Machine-learning estimates, not calculations

monoclinic HfO2 in P21/c, nearest-neighbor pair of interstitial Ni and Ti in place of one Hf atom / surrogate HSE06 (remark: shallow levels aren't counted) / thermodynamic charge transition level (+1/0) from the valence band 3.16 eV
wurtzite ZnO, single Be interstitial in the first coordination shell of the Re-on-Zn substitution / surrogate HSE06 (remark: shallow levels aren't counted) / +3/+2 level, VBM-referenced 2.01 eV
monoclinic ZrO2 in P21/c, first-neighbour pair formed by substitutional N on the O site and K at a site normally held by Zr / surrogate HSE06 (remark: shallow levels aren't counted) / transition level above valence band (+3/+2) 1.11 eV
zinc-blende GaSb, Y_Ga substitutional defect adjacent to substitutional Mn on the Ga site / surrogate HSE06 (remark: shallow levels aren't counted) / E(0/-1) − E_VBM 0.22 eV
wurtzite AlN in P63mc, nearest-neighbour pair of an interstitial Mn atom and one Fe atom in an interstitial position / ML-HSE06 (remark: shallow levels aren't counted) / transition level above valence band (0/-1) 5.46 eV
3C-SiC in F-43m, vanadium (V, which isn't a vacancy) on C's site next to interstitial C / surrogate HSE06 (remark: shallow levels aren't counted) / (3+/2+) CTL above the VBM 0.47 eV
α-SnO in P4/nmm, nearest-neighbour configuration of the Sn-on-O substitution and one S atom in place of a host O atom / ML-predicted HSE06 (remark: shallow levels aren't counted) / ε(+2/0) above the valence band maximum 0.44 eV
alpha-Al2O3, C_Al-Cu_i complex / ML-estimated HSE06 (remark: shallow levels aren't counted) / thermodynamic +3/+2 level above the valence band 2.11 eV